## Ta₂Pd₃Se₈ (space group No. 55)
ML-HSE06+D3 results
estimated VBM–CBM gap: 1.15 eV

## 4H-SiC (0001)/PtSn interface
ML-r2SCAN with HSE06 band edges results
remark: this method failed a lab check
φBn: 1.69 eV